Estimates, from a fitted model

Columns: ML-estimated shear modulus μ [GPa]; ML-estimated highest optical phonon frequency [cm⁻¹]; ML-estimated bulk modulus [gigapascals]; ML-estimated melting temperature [K]
ordered RbBr0.5Cl0.5 | 7.1 119 15.6 930
GaV | 79 269 145 1600
As0.95Pt0.05 | 36.6 269 65 860
Y2BaGd2S7 | 33.9 346 70 1900
MoNbMn (Im-3m, #229) | 88 309 207 2100
Cu3MnGe2 | 42.6 248 106 970
Li0.9Rb0.1Cl | 17.1 256 29.3 820
Cu2AlFe | 54 307 131 1200
Cu3Fe2Cl10 | 10.0 349 22.4 620
La2As | 33.2 155 62 2000
Na2BaP2O7 | 26.4 1156 48.9 1300
Zn0.99Mn0.01O2H2 | 16.4 3422 37.7 840
BaKF3 | 19.4 303 40.1 1300
S3Ru (R-3c) | 77 493 112 1300
Al5Fe6 (C2/m, #12) | 77 372 145 1500
Cr6Si6Ho | 117 463 151 1800
ScV3O9 (C2/c, #15) | 24.2 1028 38.2 1200
W0.98Nb0.02Si2.06 | 193 449 227 2300
Sr2OsO4 | 65 703 161 1900
GeO | 32.5 571 39.6 1000
MoSn2O6 | 85 788 190 1800
TaC0.8449N0.1491 | 207 692 346 3600
Fe0.83Si0.17 | 77 339 163 1600
Ni4Sb5.46Ge6.54 | 48.4 247 96 920
Sn2Ir7 | 108 210 280 2000
AsVCr2O8 | 62 962 92 1600
MnSiIn2 | 43.6 329 76 950
Mg2Si0.7505Sn0.2Ge0.0395Sb0.01 | 44.0 286 52 1300
Ca5Si2F18 | 30.3 723 65 1100
YB (Pm-3m) | 56 668 91 2000
MoNd2O5 | 63 726 142 2100
Bi0.67Sb1.33Te3 | 19.3 155 38.5 860